A fitted model's guesses for materials that may not exist (not calculations)

ML-r²SCAN+U run on F6WZn (P-1) finished: C44 = 30.5 GPa